Estimates, from a fitted model

For each compound: ML-estimated forbidden gap [electronvolts]; ML-estimated Young's modulus [GPa]; ML-estimated highest phonon frequency ω_max [cm⁻¹]; ML-estimated melting temperature [K]; ML-estimated bulk modulus [GPa]
BaBr$_{12}$Cs$_4$Pb$_3$, 2.77 19.5 146 848 14.1
KTe$_{0.01}$H$_{0.99}$, 4.89 24.0 619 856 14.4
Li$_2$CoGeSe$_4$, 1.70 41.9 355 1042 39.7
CsH3(TeO3)2, 4.09 30.5 1881 688 20.9
Cs0.85Rb0.15Au, 2.21 20.5 86.8 799 16.0
Ga$_{0.9}$Y$_{0.1}$B$_3$O$_6$, 6.31 163 1513 1254 113
BaGa$_{0.1}$Si$_{1.9}$, 0.73 67 473 1429 40.6
Tl2Pb2AuSI13, 1.57 15.3 254 562 13.6
InN$_4$As$_2$Br$_4$, 2.73 21.6 1167 528 14.8
HgAl$_2$Te$_4$, 1.79 44.9 336 1143 33.0
K$_{0.7}$Li$_{2.3}$N, 1.71 46.6 675 900 33.2
Sb$_{0.36}$TeH$_{0.64}$, 0.83 22.6 1345 529 16.8
YErSe$_3$, 1.72 75 219 1760 65
Sc$_2$Zn$_3$In$_6$Se$_{15}$, 1.80 48.9 293 1310 42.2
K$_{0.6}$Rb$_{1.4}$In$_3$CuSe$_6$, 1.65 34.8 250 1052 26.5
Te$_{3.75}$As$_2$S$_{1.25}$, 0.84 27.7 305 579 20.3
Sr2Ge3O8, 4.58 159 789 1703 134
BaGa$_{0.7}$Tl$_{0.3}$F$_5$, 6.03 63 616 1005 49.2
KTa$_3$(SO$_6$)$_2$, 4.01 94 1146 1323 59
H$_4$PBrO$_4$, 6.41 28.2 3374 471 19.7
CsNaPr$_2$S$_4$ (space group Cmcm, No. 63), 3.28 61 270 1660 42.1
BaSnN$_2$, 1.74 104 689 1588 89
Ba$_2$Sn$_3$O$_8$, 3.50 126 692 1943 117
Sr$_2$CuSb$_2$O$_6$, 2.11 81 723 1318 65